Values estimated by a neural network for known or invented materials (not simulated directly):

crystal  theory  remark  result
melt-quenched amorphous 83.5Ga₂O₃·16.5SrO  ML-r2SCAN  a learned potential made the glass  predicted band gap (tail states included) 3.20 eV
melt-quenched amorphous 83SiO₂·17Ta₂O₅  ML-r2SCAN  a learned potential made the glass  predicted band gap (tail states included) 4.20 eV
melt-quenched amorphous Si₀.₇₅Y₀.₁₆Ti₀.₀₉O₁.₁₉₁N₀.₄₈₆  ML-HSE06  a learned potential made the glass  predicted band gap (tail states included) 3.49 eV
melt-quenched amorphous 78SiO₂·13Y₂O₃·9MgO  ML-r2SCAN  a learned potential made the glass  predicted band gap (tail states included) 4.70 eV
amorphous Ge23Te5Ga6Se66  ML-r2SCAN+D3  a learned potential made the glass  predicted energy gap excluding band tails 1.60 eV
melt-quenched amorphous 55.2La₂O₃·17.2Ta₂O₅·27.6SiO₂  ML-HSE06  a learned potential made the glass  predicted band gap (tail states included) 5.20 eV
melt-quenched amorphous As₄₃Sb₃₈Te₁₉  ML-HSE06  a learned potential made the glass  predicted energy gap excluding band tails 1.25 eV
melt-quenched amorphous 67.5SiO₂·16.6Al₂O₃·10.6La₂O₃·5.3Ta₂O₅  ML-HSE06  a learned potential made the glass  predicted band gap (tail states included) 5.52 eV
melt-quenched amorphous Ga₂₃As₁₃Te₅₄S₁₀  ML-HSE06  a learned potential made the glass  predicted energy gap excluding band tails 1.49 eV
melt-quenched amorphous 76.5SiO₂·23.5La₂O₃  ML-r2SCAN  a learned potential made the glass  predicted band gap (tail states included) 4.56 eV
amorphous As95Ti5 oxynitride with 30% N  ML-r2SCAN  a learned potential made the glass  predicted band gap (tail states included) 2.21 eV
amorphous Si70Al23Ti4Y3 oxynitride with 28% N  ML-HSE06  a learned potential made the glass  predicted band gap (tail states included) 3.72 eV
amorphous Sc52Si45Ti3 oxide  ML-r2SCAN  a learned potential made the glass  predicted band gap (tail states included) 3.88 eV
melt-quenched amorphous Ga₉Sb₁₀Te₂₄Se₅₇  ML-HSE06  a learned potential made the glass  predicted energy gap excluding band tails 1.43 eV
amorphous Si15As15Se19Te51  ML-r2SCAN+D3  a learned potential made the glass  predicted energy gap excluding band tails 1.27 eV
melt-quenched amorphous Sb₁₆Te₈₄  ML-r2SCAN+D3  a learned potential made the glass  predicted energy gap excluding band tails 0.85 eV
melt-quenched amorphous Si₇Sb₁₉Se₇₄  ML-r2SCAN+D3  a learned potential made the glass  predicted energy gap excluding band tails 1.26 eV
melt-quenched amorphous Ge₂₉P₇₁  ML-HSE06  a learned potential made the glass  predicted energy gap excluding band tails 2.00 eV
amorphous Sb15As72S13  ML-r2SCAN+D3  a learned potential made the glass  predicted energy gap excluding band tails 1.24 eV
melt-quenched amorphous Bi₆₁Se₁₁S₂₈  ML-r2SCAN+D3  a learned potential made the glass  predicted energy gap excluding band tails 1.33 eV
melt-quenched amorphous Ge₃₁Si₇Sb₅Te₆S₅₁  ML-r2SCAN+D3  a learned potential made the glass  predicted energy gap excluding band tails 1.83 eV
melt-quenched amorphous 60Ta₂O₅·30Al₂O₃·10B₂O₃  ML-HSE06  a learned potential made the glass  predicted band gap (tail states included) 4.74 eV
melt-quenched amorphous 80.9SiO₂·12.4Al₂O₃·6.7SrO  ML-r2SCAN  a learned potential made the glass  predicted band gap (tail states included) 4.69 eV
amorphous As19Se19Te62  ML-HSE06  a learned potential made the glass  predicted energy gap excluding band tails 1.33 eV
amorphous Si58Sr28Ta14 oxynitride with 14% N  ML-r2SCAN  a learned potential made the glass  predicted band gap (tail states included) 3.32 eV
melt-quenched amorphous As₁₄Te₈₆  ML-HSE06  a learned potential made the glass  predicted energy gap excluding band tails 1.14 eV
melt-quenched amorphous 56Al₂O₃·25Y₂O₃·19Ta₂O₅  ML-r2SCAN  a learned potential made the glass  predicted band gap (tail states included) 4.09 eV
melt-quenched amorphous Ga₂₅Ge₁₂S₆₃  ML-r2SCAN+D3  a learned potential made the glass  predicted energy gap excluding band tails 2.28 eV
melt-quenched amorphous 31.1Sc₂O₃·26.1Y₂O₃·31.9SiO₂·10.9Al₂O₃  ML-r2SCAN  a learned potential made the glass  predicted band gap (tail states included) 4.30 eV
amorphous Si64Ta26Ti6Sr4 oxide  ML-HSE06  a learned potential made the glass  predicted band gap (tail states included) 4.94 eV
amorphous Ga45Ge8Se35Te12  ML-r2SCAN+D3  a learned potential made the glass  predicted energy gap excluding band tails 1.71 eV
amorphous La57Si23Al20 oxynitride with 22% N  ML-HSE06  a learned potential made the glass  predicted band gap (tail states included) 4.05 eV